1. orthorhombic MgTeO4 [Cmcm, no. 63]: ML-HSE06 estimated band gap 3.46 eV
2. PbSb2Te2S2 homobilayer: ML-r²SCAN+rVV10 (remark: this method failed a lab check) work of separation 0.306 J/m²
3. pyrochlore Lu2Sn2O7(110) on top of orthorhombic Ag2GeS3(110): ML-r²SCAN+rVV10 with HSE06 band edges valence offset (film less substrate) -1.86 eV
4. LaIn0.25Sc0.75O3/Sr0.5Ba0.5HfO3 interface, (001) orientation, at the in-plane lattice constant of CaSnO3: an ML model of a dielectric-dependent hybrid with spin–orbit coupling (remark: this method failed a lab check) electron barrier from the first layer into the second -1.03 eV
5. SrZr3CS5 [Pc]: ML-rev-vdW-DF2 formation energy -1.62 eV/atom
6. Pnma BaI2(100) on R-3m Ba3As2O8(01-12): ML-r²SCAN+rVV10 with HSE06 band edges valence offset (film less substrate) 1.56 eV
7. CsSb [P21/c]: ML-r2SCAN (remark: without LO-TO splitting) highest zone-center phonon 156 cm-1
8. trigonal RhMnAs2 [P-3, no. 147]: ML-r2SCAN estimated band gap 0.00 eV
9. crystalline HfWC2 deposited on HfO2: ML-r2SCAN (remark: a learned potential made the glass; this method failed a lab check) effective work function 3.96 eV
10. La4Y2Mg5AlGa4 [P4/mmm]: ML-r2SCAN formation energy -0.42 eV/atom
11. amorphous Ge37Ti35Si17Te11 oxide: ML-r2SCAN (remark: a learned potential made the glass) static dielectric constant 10.3
12. InGeI homobilayer: ML-r²SCAN+rVV10 (remark: this method failed a lab check) work of separation 0.225 J/m²
13. orthorhombic Ni10MgY [Pmmm, no. 47]: ML-HSE06 estimated band gap 0.00 eV
14. AgTaO3/Pb0.5Ba0.5ZrO3 interface, (001) orientation, at the in-plane lattice constant of BaSnO3: an ML model of a dielectric-dependent hybrid with spin–orbit coupling (remark: this method failed a lab check) electron barrier from the first layer into the second 1.20 eV
15. cubic Ta2ZnN4 [Fd-3m, no. 227]: ML-HSE06 estimated band gap 0.99 eV
16. amorphous Ga17Si11Se72: ML-r²SCAN+D3 (remark: a learned potential made the glass) formation energy -0.34 eV/atom
17. amorphous (SiO2)0.481(Al2O3)0.235(WO3)0.284: ML-r2SCAN (remark: a learned potential made the glass) static dielectric constant 5.84
18. Fm-3m NaCl(100) on F-43m HgTe(100): ML-r²SCAN+rVV10 with HSE06 band edges valence offset (film less substrate) -3.06 eV
19. In0.3125Al0.1875Ga0.5As0.625P0.375/Al0.5Ga0.5As0.9375Sb0.0625 interface, (001) orientation, at the in-plane lattice constant of In0.125Al0.0625Ga0.8125As: ML-HSE06 with spin–orbit coupling (remark: this method failed a lab check) hole barrier from the first layer into the second -0.07 eV
20. rhombohedral W3V2O14 [R-3m, no. 166]: ML-r²SCAN+U electron effective mass 0.75 m_e
21. Y4Ni3Zn [Pm]: ML-r2SCAN plasma frequency 3.03 eV
22. Ru(0001) bonded to Mo-terminated Mo2B(001): ML-r²SCAN+rVV10 (remark: this method failed a lab check) work of separation 5.77 J/m²
23. rhombohedral TiPtS4 [R-3, no. 148]: ML-r²SCAN+rVV10 (remark: without LO-TO splitting) highest zone-center phonon 384 cm-1
24. rhombohedral AlF3 [R-3c, no. 167], Se(F): ML-DD-RSH-CAM (remark: further charges may be stable) transition level above valence band (+1/0) 6.09 eV
25. cubic SrZrO3(110) on top of tetragonal PrOBr(001): ML-r²SCAN+rVV10 with HSE06 band edges (remark: 4f levels left out) valence offset (film less substrate) 0.63 eV
26. (010) monoclinic Hf14MgScC8Sb8 surface [Pm, no. 6]: ML-RPBE adsorption energy of N by RPBE -0.52 eV
27. monoclinic F2Ti5As7 [C2/m, no. 12]: ML-r2SCAN estimated band gap 0.00 eV
28. Ho2Tm2In6CuRh [P-4]: ML-r2SCAN formation energy -0.61 eV/atom
29. rhombohedral Al2SrTe4 [R-3m, no. 166], temperature: 300: ML-r²SCAN+rVV10 mean lattice thermal conductivity with one isotope of each element at 300 K by the Boltzmann equation in r2SCAN 4.5 W/(m K)
30. orthorhombic Co7Zn6Ti6Zr6 [Immm, no. 71]: ML-r2SCAN shear modulus 54 GPa
31. Nb3Cd deposited on HfO2: ML-r2SCAN (remark: a learned potential made the glass) unrelaxed work of separation 1.52 J/m²
32. amorphous (HfO2)0.552(Al2O3)0.227(WO3)0.221: ML-r²SCAN+rVV10 (remark: a learned potential made the glass) formation energy -3.19 eV/atom